{"compound": "K₂SBr₂Cl₄", "space_group": "P2₁/m, monoclinic", "method": "ML-HSEsol", "optical dielectric constant": 3.77}
{"compound": "SrAlTaO₅", "space_group": "C2/c, monoclinic", "method": "ML-r²SCAN", "hole mass [m_0]": 2.80}
{"compound": "(10-2)-oriented CsCrSnS₄ surface", "space_group": "Pm, monoclinic", "method": "an ML model of the study of adsorption in HSE06 (starting from r²SCAN's structures)", "E_ads(F) from HSE06 [eV]": 0.26}
{"compound": "amorphous Sc0.9Ta0.1O1.6 on GaSb", "method": "ML-r²SCAN with hybrid band edges", "remark": "a learned potential made the glass; this method failed a lab check", "conduction-band offset ΔEc (barrier for electrons) [eV]": 2.15}
{"compound": "amorphous Sb78Mg22 oxynitride with 8% N", "method": "ML-r²SCAN", "remark": "a learned potential made the glass", "per-atom formation energy [eV atom⁻¹]": -1.82}
{"compound": "Ta₂Sn₅O₂₀", "space_group": "I4/mmm, tetragonal", "method": "ML-r²SCAN", "isotopically pure average lattice thermal conductivity at room temperature (r2SCAN, BTE) [W m-1 K-1]": 7.3}
{"compound": "CsBaUO₄", "space_group": "I4mm, tetragonal", "method": "ML-HSE06", "predicted Eg [eV]": 3.64}
{"compound": "TlNpO4", "space_group": "C2/c", "method": "ML-HSE06", "optical dielectric constant": 4.60}
{"compound": "(001)-oriented HfSnH₂Pd₄ surface", "space_group": "C2, monoclinic", "method": "ML-r²SCAN", "work function [eV]": 4.58}
{"compound": "Zn₆Cd₅Ge₃N₁₄", "space_group": "P3, trigonal", "method": "ML-r²SCAN, quasi-harmonic to first order", "mean linear thermal expansion coefficient at room temperature from r2SCAN [10⁻⁶/K]": 6.8}
{"compound": "Ge15H9SbF2O3", "space_group": "P-1", "method": "ML-r²SCAN+rVV10", "me* [m_0]": 0.63}
{"compound": "amorphous S oxynitride with 7% N", "method": "ML-r²SCAN", "remark": "a learned potential made the glass", "predicted bandgap with tail states [eV]": 3.61}